Surrogate-model predictions

formula	theory	work of separation W_sep [J m⁻²]
P-6m2 MoC (10-11) on Pnma TiSi (110)	ML-r2SCAN+rVV10	3.83
R-3m MoB2 (10-14) on P6_3/mmc Ti (10-10)	ML-r2SCAN+rVV10	5.14